Surrogate-model predictions

* Fd-3m LiZn(111) on Fm-3m Cs2ZrCl6(111): estimated r2SCAN+rVV10 (remark: this method failed a lab check: work of separation) work of separation 0.4 J/m²